Estimated by a model fitted to DFT

ML-predicted r2SCAN+rVV10 run on B2 TbMg(110) deposited on hexagonal Co(0001) finished: W_sep = 3.2 J/m^2
ML-predicted r2SCAN+rVV10 run on cubic Ca(111) deposited on hcp Tl(10-11) finished: W_sep = 1.4 J/m^2
ML-predicted r2SCAN+rVV10 run on TaN(11-20) [P-62m] deposited on cubic CsPbBr3(100) (remark: this method failed a lab check: work of separation) finished: W_sep = 0.5 J/m^2
ML-predicted r2SCAN+rVV10 run on cubic Rb2S(111) deposited on trigonal La2O2Se(0001) finished: W_sep = 0.2 J/m^2
ML-predicted r2SCAN+rVV10 run on cubic Ir(100) deposited on β-Mo2N(001) finished: W_sep = 4.8 J/m^2
ML-predicted r2SCAN+rVV10 run on Ru(0001)/In2O3(11−20) (corundum type) (remark: this method failed a lab check: a work of adhesion's change between two substrates) finished: W_sep = 2.1 J/m^2
ML-predicted r2SCAN+rVV10 run on CsCl-type LiTl(110) deposited on fcc Cu(100) finished: W_sep = 2.1 J/m^2
ML-predicted r2SCAN+rVV10 run on orthorhombic PtSi(011) deposited on β-K2SO4(100) (remark: this method failed a lab check: work of separation) finished: W_sep = 0.6 J/m^2
ML-predicted r2SCAN+rVV10 run on hexagonal V2AlC(0001) deposited on tetragonal Ni3P(110) finished: W_sep = 4.4 J/m^2
ML-predicted r2SCAN+rVV10 run on P63/mmc Tc(0001) on Pnma PtSi(101) finished: W_sep = 3.8 J/m^2
ML-predicted r2SCAN+rVV10 run on cation-ordered rock-salt Li3NbO4(100) deposited on tetragonal AgLaOS(001) finished: W_sep = 0.7 J/m^2
ML-predicted r2SCAN+rVV10 run on hexagonal V2AlC(0001) deposited on B2 VTc(110) finished: W_sep = 5.5 J/m^2
ML-predicted r2SCAN+rVV10 run on fcc Pb(111) deposited on tetragonal Hf2Ge(112) finished: W_sep = 2.1 J/m^2
ML-predicted r2SCAN+rVV10 run on rock-salt KI(110) deposited on tetragonal LaOCl(001) finished: W_sep = 0.2 J/m^2
ML-predicted r2SCAN+rVV10 run on hexagonal BaAgP(0001) deposited on tetragonal Ag4SiO4(101) finished: W_sep = 2.2 J/m^2
ML-predicted r2SCAN+rVV10 run on tetragonal Co2B(101) deposited on hexagonal LaGa2(10-12) finished: W_sep = 2.8 J/m^2
ML-predicted r2SCAN+rVV10 run on hexagonal Co(10-11) deposited on B2 TiRe(100) finished: W_sep = 4.8 J/m^2
ML-predicted r2SCAN+rVV10 run on perovskite PrScO3(100) deposited on cubic Si(110) finished: W_sep = 1.9 J/m^2
ML-predicted r2SCAN+rVV10 run on cubic CoGa(110) deposited on β-Mn-type Mo3Al2C(110) finished: W_sep = 3.5 J/m^2
ML-predicted r2SCAN+rVV10 run on Os(0001)/B-terminated aluminium diboride-structured MgB2(0001) (remark: this method has passed no lab check, and failed one on pairs that react) finished: W_sep = 5.6 J/m^2
ML-predicted r2SCAN+rVV10 run on P21 Te2O5(001) on R-3 ZnPtF6(01-12) finished: W_sep = 1 J/m^2
ML-predicted r2SCAN+rVV10 run on cubic Ba2MgWO6(100) deposited on cubic GaP(110) finished: W_sep = 0.8 J/m^2
ML-predicted r2SCAN+rVV10 run on cubic Cu3Au(100) deposited on hexagonal NbB2(0001) finished: W_sep = 4.5 J/m^2
ML-predicted r2SCAN+rVV10 run on vacancy-ordered double perovskite Cs2ZrCl6(100) deposited on orthorhombic GeAsSe(001) finished: W_sep = 0.2 J/m^2